Estimates, from a fitted model

Yes — the room-temperature ML-estimated highest zone-center phonon frequency of orthorhombic TiBrZn [#59] is 289 cm^-1.
Yes — the room-temperature ML-estimated highest zone-center phonon frequency of Mn7O12Ba is 637 cm^-1.